## ZnSe0.3125Te0.6875/Al0.3125Ga0.6875As0.4375Sb0.5625 heterojunction on a (001) InP substrate
ML-HSE06 with spin–orbit coupling results
remark: this method failed a lab check
CBO (Al0.3125Ga0.6875As0.4375Sb0.5625 − ZnSe0.3125Te0.6875): -0.17 eV